Estimates for ideal, clean interfaces

Q: What does surrogate r²SCAN+rVV10 give for a RhSi(111)/TiO2(110) (P42/mnm) stack (remark: this method failed a lab check: work of separation)?
A: The work of separation is 1.05 J/m².